# Estimates from a network trained on simulations (not simulated directly)

Q: What does ML-r²SCAN give for MnPdAu2 in P4/mmm?
A: The energy of formation is -0.34 eV per atom.

Task: estimate the ML-r²SCAN result for Ca4Au3Mg in Pmm2.
Answer: bulk modulus 43.0 GPa

Q: What does ML-r2SCAN+rVV10 give for RbMg4As3 in P4/mmm (absolute temperature 300 K)?
A: The isotopically pure lattice thermal conductivity is 2.65 W/(m K).

Q: What does ML-r2SCAN with HSE06 band edges give for AlAs (001) contacted by Nb3Au2 (remark: this method failed a lab check)?
A: The electron barrier is 0.86 eV.

Task: estimate the ML-r²SCAN result for Ba6Au2NS in P21/c.
Answer: energy of formation -0.95 eV per atom

Q: What does ML-r²SCAN give for ScNbN2 in P63/mmc?
A: The mean electron mass is 0.48 electron masses.

Task: estimate the ML-r²SCAN result for a neutral vacancy on the fluorine sublattice in Ca(AsF6)2 in P-4m2 (under fluorine-rich conditions).
Answer: defect formation energy 3.87 eV

Q: What does ML-HSE06 + SOC give for the junction between InP and MgTe0.375S0.625, (001) orientation, at the in-plane lattice constant of In0.535Al0.465As (remark: this method failed a lab check)?
A: The electron barrier from the first layer into the second is 0.97 eV.

Task: estimate the ML-r2SCAN with HSE06's shift result for melt-quenched amorphous lanthanum zirconium hafnium oxynitride (La0.5Zr0.31Hf0.19O1.476N0.182) (remark: a learned potential made the glass; this method failed a lab check).
Answer: estimated Tauc gap 3.95 eV

Task: estimate the ML-r2SCAN+rVV10 result for SiO2 (0001) (quartz structure) covered by V (110) (remark: this method failed a lab check).
Answer: work of separation 0.34 J/m²

Task: estimate the ML-r2SCAN+rVV10 result for SWSb in Pnma.
Answer: estimated band gap 0.00 eV

Q: What does ML-r2SCAN+U give for InGaO4 in Cmmm?
A: The estimated band gap is 1.16 eV.